Learned estimates of DFT results for possibly hypothetical materials.

Formula  Symmetry  Case  Theory  Remark  Result
(11-1)-oriented Ce14Nd7P24 surface  C2/m  -  ML-r2SCAN+rVV10  -  surface energy per unit area 1.15 J/m^2
Al26BP27  F-43m  -  ML-r2SCANh  -  electronic part of the relative permittivity (εel) 7.08
CoS2 bilayer  -  -  ML-r2SCAN+rVV10  this method failed a lab check  energy per unit area required to separate the layers 0.711 J/m^2
As3Sb2Se2  R3  -  ML-r2SCAN+rVV10  -  G 10.1 GPa
ZnSe0.875S0.125/In0.3125Al0.6875As0.125P0.875 heterostructure, coherently strained to (001)-oriented ZnS0.75Te0.25  -  -  ML-HSE06 with spin–orbit coupling  this method failed a lab check  valence band offset of ZnS0.125Se0.875 with respect to In0.3125Al0.6875As0.125P0.875 -0.26 eV
ordered AgRh2Ir3As4Te3.5Se4.5  P3  -  ML-r2SCAN+rVV10  -  bulk modulus B0 130 GPa
V2O5  Cmcm  F on O's site  ML-r2SCAN+rVV10 with HSE06 band edges  further charges may be stable  trap level Et − Ev (+/0) 2.59 eV
Ca(001) on Al2O3(0001) (corundum structure)  -  -  ML-r2SCAN+rVV10  this method failed a lab check  reversible work per unit area to separate the interface into two free surfaces 1.58 J/m^2
Mg3PdO4  I-43m  -  ML-DFT (r2SCAN)  -  estimated band-gap energy 1.29 eV
Mg(10-11) on top of MgNb2O6(100)  -  -  ML-r2SCAN+rVV10 with HSE06 band edges  this method failed a lab check  ΦBn 0.69 eV
(100)-oriented V5Mn3 surface  P-4m2  -  ML-DFT (r2SCAN)  -  workfunction 3.87 eV
(001)-oriented HgZnGeS4 surface  I-4  -  ML-r2SCAN+rVV10  -  surface energy per unit area 0.57 J/m^2
GaAs0.6875P0.3125/Cd0.625Mg0.375S on GaAs(001)  -  -  ML-HSE06 with spin–orbit coupling  this method failed a lab check  conduction band offset of Cd0.625Mg0.375S with respect to GaAs0.6875P0.3125 -0.40 eV
NdAu2Ga  Fm-3m  -  ML-DFT (r2SCAN)  -  electrical resistivity at 300 K 61 uOhm cm
(131)-oriented TiTlGa3Sn2Ir2 surface  Fmmm  -  ML-RPBE  -  *CH3 adsorption energy ΔE from RPBE 0.65 eV
(100)-oriented Na3Sr3Cd surface  Imm2  -  ML-DFT (r2SCAN)  -  workfunction 2.61 eV
La2SiO5(010)/cubic LaAlO3(110)  -  -  ML-r2SCAN+rVV10 with HSE06 band edges  -  valence band offset of La2SiO5 with respect to LaAlO3 -0.16 eV
ordered Al2CSe0.5S0.5  I-4  F_S, at the allowed chemical potentials that minimize its formation energy  ML-r2SCAN with HSE06 band edges  further charges may be stable  defect formation energy at mid-gap 0.93 eV
SrTi2Si2O  P4/mmm  -  ML-DFT (r2SCAN)  -  estimated band-gap energy 0.00 eV
KRb4AlSnP4  Ibam  -  ML-DFT (r2SCAN)  -  E_f -0.57 eV/atom
CdZnTe2(112) [zincblende (110)]/InP(110), fit 3  -  -  ML-r2SCAN+rVV10 with HSE06 band edges  -  valence band offset of CdZnTe2 with respect to InP 0.28 eV
Zr3O(0001)/CaMg2Bi2(0001)  -  -  ML-r2SCAN+rVV10  this method failed a lab check  work per unit area to separate the interface into two free surfaces 1.93 J/m^2
glassy Sn0.46In0.29Si0.13Zn0.12O1.735  -  -  ML-r2SCAN+rVV10  a learned potential made the glass  gravimetric density 6.06 g/cm³
Na4SnO3  Cc  -  ML-DFT (r2SCAN)  -  electronic part of the relative permittivity (εel) 3.48
MnNiGe  Cmcm  -  ML-DFT (r2SCAN)  -  G 61 GPa
ordered GaTiTa0.5Nb0.5O6  Cmm2  -  ML-hybrid DFT (HSE06)  -  estimated band-gap energy 3.48 eV
Rb3Sc2NpS6  C2/m  -  ML-hybrid DFT (HSE06)  -  electronic part of the relative permittivity (εel) 4.96
(110)-oriented CaPtSr surface  Cmcm  -  ML-DFT (r2SCAN)  -  surface energy per unit area 0.61 J/m^2
AlP/Ga0.625Al0.375Sb heterostructure, coherently strained to (001)-oriented GaSb  -  -  ML-HSE06 with spin–orbit coupling  this method failed a lab check  conduction band offset of Al0.375Ga0.625Sb with respect to AlP 0.86 eV
diamond(111)/AuIn2 interface  -  -  ML-DFT (r2SCAN)  -  interfacial energy per unit area (γ_int) 3.98 J/m^2
LiScS2  R-3m  -  ML-DFT (r2SCAN)  -  mh* 0.75 mₑ
Sn5Sb6  Cmmm  -  ML-DFT (PBEsol)  -  E_f 0.01 eV/atom